Surrogate-model predictions

| crystal | functional | remark | work of separation per unit area [J m⁻²] |
|---|---|---|---|
| Fd-3m LuRh<sub>2</sub> (100)/I-4 ZnGa<sub>2</sub>S<sub>4</sub> (100) | ML-estimated r2SCAN+rVV10 | this method failed a lab check: work of separation | 2.1 |
| P63/mmc Ti2AlC(0001) on R-3m RbDyO2(10-11) | ML-estimated r2SCAN+rVV10 | this method failed a lab check: work of separation | 1.7 |